Machine-learning estimates for real and hypothetical materials.

We ran ML-r2SCAN+rVV10 on Ho4Sb6W3S9O46 [P2, #3] and found that its shear modulus is 27.5 GPa.
We ran ML-HSE06 on a learned potential's paths on oxygen diffusion via vacancies in NiZrO3 [Pnma, #62] (ion charge: -2, path: the easiest) and found that its migration barrier is 0.65 eV.
We ran ML-r2SCAN+rVV10 on a stack of two PtF4 monolayers (remark: this method failed a lab check) and found that its work of separation is 0.307 J/m².
We ran ML-r2SCAN+rVV10 on the (01-18) surface of SrCu3 [R-3m] and found that its work function is 3.06 eV.
When a-Ta2O5-Al2O3-La2O3 (23 mol% Al2O3 and 17 mol% La2O3, balance Ta2O5) is calculated with ML-r2SCAN+rVV10 (remark: a learned potential made the glass), the formation energy is -3.21 eV/atom.
When amorphous Ni48W38Ga14 oxide is calculated with ML-r2SCAN meta-GGA (remark: a learned potential made the glass), the static dielectric constant is 10.2.
When HfH2 on Si(110), with segregated Y is calculated with ML-r2SCAN with HSE06 band edges (remark: this method failed a lab check), the electron barrier is 0.34 eV.
We ran ML-r2SCAN+rVV10 on the (10-1) surface plane of Na2LaAcTe4 [P2/m, #10] and found that its ionization potential is 4.99 eV.
When Cu2HgSnSe2S2 [Fmm2, #42] is calculated with ML-r2SCAN meta-GGA, the formation energy is -0.35 eV/atom.
When the (011) surface plane of Pt3AlSi5 [P2/c, #13] is calculated with ML-r2SCAN meta-GGA, the work function is 4.84 eV.
We ran ML-r2SCAN+rVV10 on amorphous Sr79Zr11Al10 oxide (remark: a learned potential made the glass) and found that its density is 4.43 g/cm³.
We ran ML-r2SCAN+rVV10 with HSE06 band edges on R-3m CsICl2(0001) on C2/c Lu2SiO5(10-1) and found that its valence offset (film less substrate) is 0.92 eV.
We ran ML-r2SCAN on a learned potential's paths on Sc_{i} migration in LaScAs2 [R-3m, #166] (path: the easiest) and found that its migration barrier is 1.58 eV.
We ran ML-r2SCAN+rVV10 with HSE06 band edges on hexagonal MoSe2 (0001) on top of tetragonal HgCdTe2 (112) [zincblende (110)], coincidence cell 2 and found that its valence offset (film less substrate) is -0.18 eV.
When Fe2Pd2Pt5Rh4 [P42/mmc] is calculated with ML-r2SCAN meta-GGA, the bulk modulus is 240 GPa.
We ran ML-r2SCAN with HSE06 band edges on interstitial S in MgZn7S8 [F-43m] (in the growth that favours it most) (remark: further charges may be stable) and found that its formation energy with Fermi level in mid gap is 2.06 eV.
When the interchange of one Y atom and one Se atom in Y6SeS12 [R-3, #148] (charge: 0) is calculated with ML-r2SCAN meta-GGA, the energy to exchange two nearby atoms is 1.51 eV.
When a neutral silicon monovacancy in Sc5Si6 [Cmmm, #65] (silicon chemical potential at its upper limit) is calculated with ML-r2SCAN meta-GGA, the formation energy is 1.17 eV.
We ran ML-r2SCAN meta-GGA on VGa2Fe6Si4 [Immm, #71] and found that its bulk modulus is 198 GPa.
We ran ML-r2SCAN+rVV10 on Pm-3m Sr3PN(100) on Fm-3m Rb2PtCl6(111) (remark: this method failed a lab check) and found that its work of separation is 1.10 J/m².
We ran ML-DFT (PBEsol) on Ti4NiZn5 [P4/mmm, #123] and found that its bulk modulus is 131 GPa.
When YCu5 on top of InP (001) is calculated with ML-r2SCAN meta-GGA, the interface energy is -0.13 J/m².
When Ra4TbY3Ag4S3O9 [Cmcm, #63] is calculated with ML-r2SCAN+rVV10, the bulk modulus is 94 GPa.
We ran ML-HSE06 + SOC on the junction between ZnSe0.6875Te0.3125 and Si0.6875Ge0.3125 (substrate: Si0.25Ge0.75(001)) (remark: this method failed a lab check) and found that its hole barrier from the first layer into the second is -0.40 eV.